Surrogate-model predictions

ML-HSE06 gives the (Na$_{Ca}$ + In$_{Ca}$) complex in alpha-calcium fluoride an E$_b$ (isolated defects minus complex) for n-type limit, E$_F$ = E$_c$ of -0.32 eV.
ML-estimated HSE06 predicts that the (Li$_{i}$ + Mg$_{Ga}$) complex in InGaZnO$_4$ (IGZO) [P2/m] (chemically ordered alloy) has an E$_b$ (isolated defects minus complex) for Mg$_{Ga}^{0}$ + Li$_{i}^{+}$ → (Mg$_{Ga}$-Li$_{i}$)$^{+}$ of 0.13 eV.
estimated HSE06 predicts that Br on O's site next to a vacancy of Zn in wurtzite ZnO [P63mc] has an E$_b$ (isolated defects minus complex) for n-type limit, E$_F$ = E$_c$ of 2.22 eV.
ML-HSE06 predicts that the (Sr$_{Ti}$ + In$_{Ti}$) complex in rutile (titanium dioxide) has an E$_b$ (isolated defects minus complex) for In$_{Ti}^{0}$ + Sr$_{Ti}^{0}$ → (In$_{Ti}$-Sr$_{Ti}$)$^{0}$ of 0.31 eV.